Machine-learning estimates for known or invented materials (not first-principles results).

Calculations on Sr2MnBi6O12 (#148) with ML-r²SCAN+U and HSE06 yield an integrated IR intensity (strongest peak) of 3942 km/mol. With ML-r²SCAN+rVV10 and r²SCAN, we obtain for Ba4Hf2Zn2Te5S5 (#12) an integrated IR intensity (strongest peak) of 1288 km/mol. Calculations on V(NH3)3F5 (#14) with ML-r²SCAN+rVV10 and r²SCAN yield an integrated IR intensity (strongest peak) of 1702 km/mol. With ML-r²SCAN, we obtain for CsNdW2O8 (#15) an integrated IR intensity (strongest peak) of 2213 km/mol. With ML-r²SCAN, we obtain for Ag3AsOS3 (#36) an integrated IR intensity (strongest peak) of 606 km/mol. Calculations on CdAlAsTe (#160) with ML-r²SCAN+rVV10 and r²SCAN yield an integrated IR intensity (strongest peak) of 581 km/mol. Calculations on NaAs (#19) with ML-r²SCAN+rVV10 and r²SCAN yield an integrated IR intensity (strongest peak) of 51 km/mol. With ML-r²SCAN and HSE06, we obtain for LaPdSbO6 (#163) an integrated IR intensity (strongest peak) of 2816 km/mol. Calculations on Cs5AlIn2NiTe9 (#2) with ML-r²SCAN+rVV10 and PBEsol+U yield an integrated IR intensity (strongest peak) of 303 km/mol. Calculations on AgMgScF6 (#163) with ML-r²SCAN yield an integrated IR intensity (strongest peak) of 964 km/mol. With ML-r²SCAN, we obtain for Ca3FeAl4O10 (Imm2) an integrated IR intensity (strongest peak) of 1378 km/mol. Calculations on Li5Er4Si4O16F (#82) with ML-r²SCAN yield an integrated IR intensity (strongest peak) of 3422 km/mol. With ML-r²SCAN+rVV10 and r²SCAN, we obtain for Ca3Al2SnHg4Te12Pb2 (#82) an integrated IR intensity (strongest peak) of 934 km/mol. With ML-r²SCAN, we obtain for TlPbBiMg3In2O12 (#146) an integrated IR intensity (strongest peak) of 2854 km/mol. With ML-PBEsol+U, we obtain for Sr3ZnIrO6 (#167) an integrated IR intensity (strongest peak) of 1694 km/mol. Calculations on Nb2O5 (C2/c) with ML-r²SCAN yield an integrated IR intensity (strongest peak) of 3113 km/mol. With ML-r²SCAN, we obtain for Ni2(BO3)(OH) (#4) an integrated IR intensity (strongest peak) of 1372 km/mol. With ML-r²SCAN, we obtain for Na3LiBe2F8 (C2/m) an integrated IR intensity (strongest peak) of 797 km/mol. With ML-r²SCAN, we obtain for BeAl2Se4 (I-4) an integrated IR intensity (strongest peak) of 989 km/mol. Calculations on NiMo2O4 (#59) with ML-r²SCAN+U and HSE06 yield an integrated IR intensity (strongest peak) of 1105 km/mol. With ML-r²SCAN+rVV10 and r²SCAN, we obtain for BaBi2Te4 (#166) an integrated IR intensity (strongest peak) of 1050 km/mol. With ML-r²SCAN, we obtain for Al4In2GeO11 (#4) an integrated IR intensity (strongest peak) of 1268 km/mol. With ML-r²SCAN+rVV10 and r²SCAN, we obtain for K3OCl (Pnma) an integrated IR intensity (strongest peak) of 282 km/mol. Calculations on CaKF4 (#1) with ML-r²SCAN and HSE06 yield an integrated IR intensity (strongest peak) of 273 km/mol. Calculations on LaMoSbO6 (P-421m) with ML-r²SCAN yield an integrated IR intensity (strongest peak) of 2323 km/mol. With ML-r²SCAN+rVV10 and r²SCAN, we obtain for K3CuCl5 (#140) an integrated IR intensity (strongest peak) of 218 km/mol. With ML-r²SCAN, we obtain for Cu2TaO4 (#56) an integrated IR intensity (strongest peak) of 1291 km/mol. Calculations on SrMgBiAsO5 (#2) with ML-r²SCAN yield an integrated IR intensity (strongest peak) of 824 km/mol. Calculations on Sn2Ge5MoO12 (#149) with ML-r²SCAN+rVV10 and r²SCAN yield an integrated IR intensity (strongest peak) of 3633 km/mol. Calculations on AlNbO4 (Cm) with ML-r²SCAN yield an integrated IR intensity (strongest peak) of 1386 km/mol. Calculations on BaTa6O16 (Cm) with ML-r²SCAN+U and HSE06 yield an integrated IR intensity (strongest peak) of 4289 km/mol. With ML-r²SCAN, we obtain for CaZnO2 (#152) an integrated IR intensity (strongest peak) of 609 km/mol.